Estimates, from a fitted model

Each compound, then its ML-estimated thermal conductivity [W/m·K]
MgAs 2.34
SrY$_2$S$_4$ 2.23
PbSi$_3$ 11.2
Cs2NaBiBr6 0.309
La$_3$FeSiBO$_9$ 2.14
K6V2Bi2Se10S 0.457
FeHf2O5 3.87
La$_3$In$_4$Ag$_3$Se$_6$S$_6$ 0.69
BiFMnPbS$_3$ 0.77
ZnGeSb$_2$ 7.4
Zr$_{0.8}$Ti$_{0.2}$CoSb 11.6
InSeS 1.23
K$_2$Ba$_3$Ge$_2$Se$_8$ 0.72
AgSi2 (P21/c) 3.40
C6Br6 2.70
KDyVO$_4$ 2.16
CsCd$_3$Cl$_7$ 0.69
BiTi$_{0.58}$Hg$_{0.42}$O$_3$ 1.04
Ti$_{1.007}$O$_{1.2}$S$_{0.8}$ 4.95
Tm3Pd3Sb4 2.92
Eu$_2$Ge$_2$O$_7$ 4.37
Rb$_6$Dy$_{21}$Se$_{34}$Cl 1.25
W(IO)2 1.77
Zn$_6$Te$_5$O$_{16}$ 1.57